Estimates, from a fitted model

For the model, KLaSe₄Sn gets an ML-estimated band gap energy of 2.0 eV.
For the model, BiCs₃S₃ (#198) gets an ML-estimated lattice parameter a of 10.0 ångströms.
For the model, In₄S₇Sr gets an ML-estimated band gap energy of 2.0 eV.
For the model, CaNdOP (space group #129) gets an ML-estimated optical dielectric constant of 6.8.
For the model, Zn₁.₃₁Cd₁.₆₉P₂ gets an ML-estimated band gap energy of 0.9 eV.
For the model, VPtSn gets an ML-estimated Debye θ of 299 K.
For the model, NiO₁₂Ti₄Zn₃ gets an ML-estimated band gap energy of 2.2 eV.
For the model, Cu₂ZnSn₀.₁Ge₀.₉Te₄ gets an ML-estimated band gap energy of 0.60 eV.
For the model, GaAs₀.₉₅Bi₀.₀₅ gets an ML-estimated thermal conductivity of 23.3 W m⁻¹ K⁻¹.
For the model, Nb₃Pt₂ gets an ML-estimated melting temperature T_m of 2496 K.
For the model, FeS₄Tm gets an ML-estimated volume per atom V₀ of 17.58 Å³.
For the model, N12Ta2Zn13 gets an ML-estimated formation enthalpy of -0.39 eV/atom.